# Estimates from a network trained on simulations for known or invented materials (not first-principles results)

ReHf2 (101) surface [I4_1/amd] by ML-DFT (r2SCAN) → vacuum work function 3.5 eV
46.2SiO2·38.2SrO·15.6Al2O3 glass by ML-DFT (r2SCAN) (remark: a learned potential made the glass) → formation energy per atom -3.2 eV/atom
Bi2Mg4O9 [P-3c1], Ni_Mg defect by ML-hybrid DFT (HSE06) (remark: further charges may be stable) → donor level (+1/0) above Ev 1.3 eV
interface of AgNbO3 with KNbO3 grown on Ba0.5Sr0.5TiO3(001) by an ML model of a dielectric-dependent hybrid+SOC (remark: this method failed a lab check) → CBO (KNbO3 relative to AgNbO3) 0.0 eV